Read every value below as a machine-learned estimate of what the stated method would give, not as a calculation or measurement. Some random noise has been added.

The ML-r2SCAN value of the separation energy per unit area (after relaxation, impurity kept on the side that minimizes the energy) for a layer of Ag(001) on a substrate of tugarinovite-type MoO2(100) with Cr at a dose of 1.0e15 cm^-2 sandwiched between them (remark: not checked against measurements) is 1.64 J/m2.
For a single Cu interstitial at the boundary between Si(111) and a film of LaB6 (relaxed from COD 2104747) (remark: an idealized interface), the ML-r2SCAN segregation energy per atom (most stable interface position minus a position inside the semiconductor) is -0.81 eV.
Entry for a single Mo adatom captured by a vacancy on the Te sublattice in monolayer MoTe2: ML-HSE06 pairing energy (isolated neutral defects minus neutral pair, positive if bound) = 1.4 eV.
For the binding energy for substitutional Re immediately neighbouring As at a site normally held by Ge in Ge (remark: all defects neutral), the ML-HSE06 value is 1.58 eV.
The ML-r2SCAN number for the relaxed work of adhesion of Pt(111) on wurtzite-type ZnO(11-20) with H at 2/3 monolayer coverage trapped beneath the film (remark: not checked against measurements) is about 1.39 J/m².
The ML-HSE06 prediction for the binding energy (energy released when two neutral defects form a neutral pair) of interstitial Nb paired with substitutional Si on the Ti site at nearest-neighbour distance in rutile TiO2 is 0.62 eV.
For In on Ge(111) with interstitial Ag at the interface (remark: an idealized interface), ML-r2SCAN gives the interface segregation energy (referenced to the dopant inside the semiconductor, negative if the best interface site attracts it) as about -2.4 eV.
Our ML-HSE06 estimate of the neutral binding energy (referenced to the two isolated neutral defects, positive if pairing is favoured) for an extra vanadium atom between lattice sites and interstitial Cu side by side in SiGe, ordered as zinc blende (the real alloy is random) is 0.5 eV.
The defect-defect binding energy obtained with ML-HSE06 for a defect pair in germanium with a substitutional Sb atom next to H at an interstitial site (remark: all defects neutral) is about 0.2 eV.
ML-r2SCAN interfacial work of separation for Ta(110)/Ti-ended Mn5Si3-type Ti5Si3(0001) with 4.2e14 Cr atoms per square centimetre between film and substrate (remark: not checked against measurements): 3.6 J/m².
As for the N-on-O substitution and one Ta atom in place of a host Zr atom in adjacent positions in the ZrO2 (P21/c) lattice, the neutral-pair binding energy with ML-HSE06 comes out at 3.2 eV.
At the ML-HSE06 level, the defect-pair binding energy (all species neutral, positive for attraction) for Li occupying one La site next to Br at a site normally held by O in La2O3 is 5.1 eV.
Here the pairwise binding energy for interstitial Hf and O at a site normally held by C side by side in 4H-SiC (remark: all defects neutral) is given by ML-HSE06 as about 2.2 eV.
Note that the ML-HSE06 neutral binding energy (referenced to the two isolated neutral defects, positive if pairing is favoured) for the nearest-neighbour configuration of an extra S atom between lattice sites and substitutional Ag on the In site in bixbyite In2O3 is 2.5 eV.
The ML-r2SCAN result for the dopant segregation energy (positive if the dopant prefers the semiconductor interior to every interface site) of Ge on a host lattice site at the buried interface of amorphous La2O3-covered Si(001) (remark: an idealized interface; a learned potential made the glass) is about -0.16 eV.
For substitutional Sr on the B site with Mo at a site normally held by B as its nearest neighbour in BN (P63/mmc), the ML-HSE06 binding energy (drop in energy from two distant neutral defects to one neutral pair) is 2.30 eV.
According to ML-r2SCAN, the relaxed work of separation (impurity left on the energetically preferred surface) for anti-CdI2-type Ta2C(01-11) coated with NiAl(110), with 13.6 C atoms per square nanometre at the boundary (remark: not checked against measurements) equals 2.2 J/m².
If ML-r2SCAN is used for a single H interstitial at the interface of CoSi (FeSi type) on Si(110) (remark: an idealized interface), the resulting segregation energy (minimum dopant energy over interface sites minus its energy within the semiconductor) is -1.3 eV.
